A fitted model's guesses for known or invented materials

ML-r2SCAN meta-GGA run on Ag2S4SiZn (space group Pc) finished: static dielectric constant = 8.5
ML-r2SCAN meta-GGA run on S2WHg (space group P4/mmm) finished: resistivity at 300 K = 42.1 μΩ cm
an ML model of a dielectric-dependent hybrid + spin-orbit coupling run on AgNbO3/La0.5Y0.5Al0.25Lu0.75O3 heterojunction on a (001) CaZrO3 substrate (remark: this method failed a lab check) finished: hole barrier from the first layer into the second = 0.40 eV
ML-HSE06 hybrid DFT run on Cl8H2RbSb (space group P-1), H vacancy (remark: further charges may be stable) finished: transition level above valence band (0/-1) = 2.29 eV
ML-r2SCAN with HSE06 band edges run on ZrAl3 in contact with AlGaN2 (000-1) (remark: this method failed a lab check) finished: electron barrier = 1.47 eV
ML-r2SCAN+rVV10 with HSE06 band edges run on rock salt-structured NaCl (110)–Os (0001) interface finished: electron barrier = 2.84 eV
ML-r2SCAN meta-GGA run on ordered Sn0.5Ge0.5O2 (space group I41md), Ge_Sn + Sn_Ge antisite pair, charge: 0 finished: energy to exchange two nearby atoms = -0.23 eV
ML-r2SCAN with HSE06 band edges run on Li4Mo4O23V2Zr2 (space group P3m1), O vacancy, in the growth that favours it most (remark: further charges may be stable) finished: formation energy with Fermi level in mid gap = 0.37 eV
ML-r2SCAN+rVV10 run on Zn(NO2)F3 (space group P63/m) finished: bulk modulus = 31.9 GPa
ML-r2SCAN+rVV10 with HSE06 band edges run on orthorhombic perovskite-structured NaTaO3 (120)–Al (111) interface finished: electron barrier = -0.17 eV
ML-r2SCAN meta-GGA run on CaSi2 in contact with Ga2AsP (001) finished: interface energy = -0.39 J/m²
ML-r2SCAN meta-GGA run on RuPd (space group R-3m) finished: resistivity at 300 K = 11.8 μΩ cm
ML-HSE06 hybrid DFT run on C10H14CdN8O2 (space group Imm2) finished: electronic permittivity = 2.54
ML-r2SCAN meta-GGA run on AsHMgSr (space group P4/nmm) finished: hole mass = 0.72 m_e
ML-r2SCAN meta-GGA run on HfNi2Ga on diamond(111) finished: interface energy = 3.07 J/m²
ML-r2SCAN+rVV10 run on glassy N38Al55Ba7 (ρ = 2.811 g/cm³) (remark: a learned potential made the glass) finished: formation energy = -1.01 eV/atom
ML-r2SCAN with HSE06 band edges run on Ni on Ge(110) (remark: this method failed a lab check) finished: electron barrier = 0.57 eV
ML-r2SCAN meta-GGA run on Mo5N20Sc6Y4 (space group C2) finished: static dielectric constant = 26.8
ML-r2SCAN+rVV10 run on C12H15BN2 (space group P21/m) finished: formation energy = -0.07 eV per atom
ML-r2SCAN with HSE06's shift run on amorphous Sc71B29 oxynitride with 20% N (remark: a learned potential made the glass; this method failed a lab check) finished: predicted Tauc gap = 4.31 eV
an ML model of the study of a defect (r2SCAN, against HSE06's band edges) run on Ca3SiO5 (space group P63mc), interstitial B (remark: further charges may be stable) finished: defect's formation energy in mid-gap, under the growth that favours it = 2.93 eV
ML-r2SCAN meta-GGA run on Co4CuHgO8 (space group P21), at 300 K finished: isotopically pure lattice thermal conductivity = 5.2 W/(m K)
ML-r2SCAN meta-GGA run on Pb3MoN4 (space group Pmn21), (110) surface, from the bulk band edges finished: ionization potential = 4.51 eV
ML-r2SCAN+rVV10 on a learned potential's paths run on Pt5RuTe12 (space group Fddd), migration of the Te vacancy, path: the easiest finished: migration barrier = 1.96 eV